Properties predicted by machine learning (not simulated directly):

crystal, space group, functional, α_direct at λ = 589 nm [per μm]
Bi3GaTi3O12, C2/c, ML-r²SCAN shifted to the HSE06 gap with spin–orbit coupling, 0.0
ScBS3, R-3c, ML-r²SCAN shifted to the HSE06 gap, 0.0